{"formula": "interface of In0.875Ga0.125As with In0.8125Ga0.1875As0.75P0.25, coherently strained to (001)-oriented In0.625Al0.375As", "xc": "ML-HSE06 + SOC", "remark": "this method failed a lab check", "conduction band step from In0.875Ga0.125As to In0.8125Ga0.1875As0.75P0.25 [eV]": 0.1}
{"formula": "La4SI5", "sg": "C2/m", "xc": "ML-r2SCAN+rVV10", "intraband plasma frequency [eV]": 1.8}
{"formula": "a-SiO2/a-HfO2 heterostructure with a ternary oxide interlayer of 50 cation% Pr and 50 cation% U", "xc": "ML-DFT-r2SCAN", "remark": "a learned potential made the glass; this method failed a lab check; the HfO2 is largely crystalline", "ΔVth [V]": -0.30}
{"formula": "Si3Sb2Te3", "sg": "Pm-3m", "xc": "ML-r2SCAN+rVV10", "formation energy [eV per atom]": 0.2}
{"formula": "interface of KTaO3 with La0.5Y0.5LuO3, coherently strained to (001)-oriented BaTiO3", "xc": "an ML model of a dielectric-dependent hybrid + SOC", "remark": "this method failed a lab check", "conduction band step from KTaO3 to La0.5Y0.5LuO3 [eV]": 3.3}
{"formula": "interface of Hg0.3125Zn0.6875Se0.375Te0.625 with Hg0.125Zn0.375Mg0.5S0.125Te0.875, coherently strained to (001)-oriented GaSb", "xc": "ML-HSE06 + SOC", "remark": "this method failed a lab check", "conduction band step from Hg0.3125Zn0.6875Se0.375Te0.625 to Hg0.125Zn0.375Mg0.5S0.125Te0.875 [eV]": 0.7}
{"formula": "KNpTiO5", "sg": "C2/c", "case": "(50-2) surface plane", "xc": "ML-DFT-r2SCAN", "VBM depth below vacuum [eV]": 4.7}
{"formula": "P2O5 (100) (Pnma) on a ZnSiAs2 (110) (I-42d) substrate", "xc": "ML-r2SCAN+rVV10 with HSE06 band edges", "valence band step from ZnSiAs2 to P2O5 [eV]": -6.3}
{"formula": "ScB2C2", "sg": "P4/mbm", "case": "(211) surface plane", "xc": "ML-DFT-PBEsol", "E_vac − EF [eV]": 3.3}
{"formula": "ZnGe(SO4)3", "sg": "R3c", "case": "(11-20) surface plane, from the bulk band edges", "xc": "ML-DFT-HSE06", "VBM depth below vacuum [eV]": 11.1}
{"formula": "Rh (111)/1L SnS contact", "xc": "ML-r2SCAN+rVV10", "ideal work of separation (unrelaxed) [J/m2]": 2.0}
{"formula": "As49Se10Si7Te34 glass", "xc": "ML-r2SCAN+D3", "remark": "a learned potential made the glass", "formation energy E_f [eV per atom]": 0.1}